Approximate values from a learned model for materials that may not exist (not simulated directly).

Compound; Space group; Case; Functional; Remark; Result
Sr5Re3O15(NO3); No. 185; -; ML-r2SCAN; -; estimated smallest same-k valence-to-conduction gap with SOC 2.87 eV
CaTi2O; No. 65; neutral V_O, O-rich; ML-r2SCAN; -; formation energy before geometry optimization 6.5 eV
Rh2TiAl; No. 225; -; ML-r2SCAN; -; spectral reflectance R(λ) at 450 nm 47.0 %
AgCu3O2; R-3m; interstitial H, in the growth that favours it most; ML-r²SCAN with HSE06 band edges; further charges may be stable; formation energy (charge 0, Fermi level at VBM) 1.77 eV
V4CaP2Se; No. 187; -; ML-r2SCAN; -; ratio of bulk to shear moduli (K/G) 1.42
SrCu9Ca4; No. 140; -; ML-r2SCAN; -; modulus of elasticity 64 GPa
Zn8Ga10NiRh; No. 123; -; ML-r2SCAN; -; longitudinal wave velocity 4.11 km/s
Sr2RhGe8; No. 123; -; ML-r2SCAN; -; abs. cross section per particle volume (small sphere in water, 700–1350 nm) 2.70 μm²/μm³